Estimates for ideal, clean interfaces

* P6₃22 BaAl₂O₄ (0001)/Pnma YAlO₃ (110) junction: ML-predicted r²SCAN+rVV10 ideal work of separation (W_sep) 2.17 J/m^2